# Surrogate-model predictions for possibly hypothetical materials

Calculations on Ti6RuAg in Pm-3 with ML-DFT-r2SCAN yield an elastic stiffness constant C11 of 216 GPa.
Calculations on rhombohedral Ti₃Ta₃N₇ in R3, No. 146 with ML-DFT-r2SCAN yield a DOS(EF) of 0.266 per eV per atom.